Estimated by a model fitted to DFT

ML-predicted HSE06 gives substitutional Sn on the C site and an extra O atom between lattice sites on neighbouring sites in C (Fd-3m) a binding energy (positive if they attract) (Fermi level at the conduction band's bottom) of 1.41 eV.

ML-r2SCAN predicts that substitutional F on the As sublattice diffusing with a As vacancy [+1] in AlAs (F-43m) (zinc-blende) has a diffusion barrier of 2.58 eV.

ML-estimated HSE06 predicts that the V_Zn-N_i pair in cubic ZnS has a binding energy (positive if they attract) (v_Zn(-1) + N_i(0) → v_Zn–N_i(-1)) of 1.99 eV.

ML-HSE06 gives one K atom in place of a host Si atom next to the P_Si substitutional defect in zinc-blende SiGe (an ordered alloy) a binding energy for K_Si(-2) + P_Si(+1) → K_Si–P_Si(-1) of 0.84 eV.

estimated HSE06 predicts that the 1NN complex of interstitial Cl with Ca substituting for Al in wurtzite AlN (remark: shallow levels aren't counted) has a transition level for +1/0 relative to the VBM of 0.69 eV.

surrogate HSE06 predicts that F_O bound to a nearest-neighbour O vacancy, q = +3 in anatase TiO2 has a diffusion barrier of 1.3 eV.

ML-predicted HSE06 predicts that a vacancy on the Al site beside Fe on the Al site in α-Al2O3 (remark: shallow levels aren't counted) has a transition level above valence band (0/-1) of 1.28 eV.

ML-HSE06 predicts that a single Na atom replacing Mg and substitutional Te on the O site side by side in MgO (Fm-3m) (remark: shallow levels aren't counted) has a 0/-1 level relative to the VBM of 2.21 eV.

ML-HSE06 predicts that the Be_Si-C_Si complex in quartz (SiO2) (P3221) has a complex binding energy with E_F at the valence band's top of 0.99 eV.

ML-predicted HSE06 predicts that Ca on Y's site next to Sc on Y's site in C-type Y2O3 has an energy lowering upon pairing, Ca_Y(-1) + Sc_Y(0) → Ca_Y–Sc_Y(-1) of 0.07 eV.

surrogate HSE06 predicts that the Fe_Hf substitutional defect as a nearest neighbour of an extra O atom between lattice sites in monoclinic HfO2 (remark: shallow levels aren't counted) has a -3/-4 charge-state transition energy above the VBM of 3.82 eV.

estimated HSE06 gives Ta occupying one Ga site immediately neighbouring substitutional Ta on the Ga site in wurtzite GaN (P63mc) a pair binding energy for a Fermi level at the conduction band's bottom of 0.97 eV.

ML-predicted HSE06 predicts that Al on the Si sublattice and F substituting for Si side by side in silicon (remark: shallow levels aren't counted) has a ε(+2/+1) − E_V of 0.41 eV.

ML-estimated HSE06 gives Be at a site normally held by Zr with Ti substituting for Hf as its nearest neighbour in HfZrO4 (Pc) (an ordered alloy) (remark: shallow levels aren't counted) a ε(0/-1) above the valence band maximum of 1.34 eV.

ML-r2SCAN gives the Pd interstitial with charge 0 in rhombohedral YOF a migration barrier of 1.29 eV.

surrogate HSE06 predicts that the Ta_In-Li_i complex in zinc-blende InP has a binding energy (positive if they attract) (Ta_In(+1) + Li_i(+1) → Ta_In–Li_i(+2)) of -0.26 eV.

ML-estimated HSE06 gives the nearest-neighbour configuration of a vacancy left by a missing Sn atom and substitutional Te on the O site in cassiterite (SnO2) a binding energy (positive if they attract) (Te_O(0) + v_Sn(0) → Te_O–v_Sn(0)) of 4.99 eV.

estimated HSE06 gives substitutional Se on the O site and Lu at a site normally held by Zr on neighbouring sites in monoclinic ZrO2 a neutral binding energy of 1.39 eV.

ML-estimated r2SCAN gives interstitially diffusing Br, q = +1 in ZrSiO4 (zircon-type) a hopping barrier for long-range diffusion of 0.27 eV.

ML-HSE06 predicts that hafnium replacing a boron atom next to an O_i interstitial in h-BN has a pair binding energy (Hf_B(+1) + O_i(-2) → Hf_B–O_i(-1)) of 4.15 eV.

surrogate HSE06 gives a complex of oxygen on the arsenic site and a Na_i interstitial in cubic GaAs a binding energy (positive if they attract) (between neutral defects) of 1.31 eV.

ML-predicted HSE06 gives a nearest-neighbor pair of a vacancy on the N site and substitutional In on the Si sublattice in Si2N2O (Cmc21) a binding energy (positive if they attract) (between neutral defects) of 4.71 eV.

ML-predicted HSE06 gives a nearest-neighbor pair of a Cu interstitial and N in place of one O atom in c-In2O3 (remark: shallow levels aren't counted) a CBM-referenced depth of ε(+4/+2) of 1.85 eV.

ML-HSE06 gives the V_Ga-Mn_i pair in monoclinic Ga2O3 a pair binding energy (v_Ga(-1) + Mn_i(+2) → v_Ga–Mn_i(+1)) of 4.29 eV.

surrogate HSE06 predicts that a complex of Zn on the Ce site and interstitial Be in cubic CeO2 has a binding energy of the -2 complex of 1.04 eV.

ML-HSE06 predicts that K at an interstitial site and a vacancy left by a missing Sc atom on neighbouring sites in cubic Sc2O3 (Ia-3) has a E_B (neutral) of 5.6 eV.

ML-HSE06 predicts that Pd_i with charge +1 in In0.5Ga0.5As, with In and Ga in alternate (001) planes (the real alloy is mostly random) has a hopping barrier for long-range diffusion of 0.34 eV.

ML-predicted HSE06 gives the nearest-neighbour configuration of one Nb atom in place of a host Mo atom and K at a site normally held by Mo in 2H-MoS2 an energy released by the reaction K_Mo(-2) + Nb_Mo(-1) → K_Mo–Nb_Mo(-3) of -0.58 eV.

ML-HSE06 gives Bi on C's site next to Cl on C's site in 4H-SiC a E_B (neutral) of 0.87 eV.

surrogate HSE06 gives a Te atom occupying a Ge site paired with a N atom at an interstitial site in diamond-cubic Ge a binding energy (Fermi level at the valence band's top) of 0.28 eV.

ML-predicted HSE06 predicts that the +3 state of interstitial In atoms in Cu2O (cuprite) has a migration energy of 0.58 eV.

ML-HSE06 gives a single Co interstitial paired with the I-on-Se substitution at nearest-neighbour distance in 2H-WSe2 (remark: shallow levels aren't counted) a +1/0 level, VBM-referenced of 1.35 eV.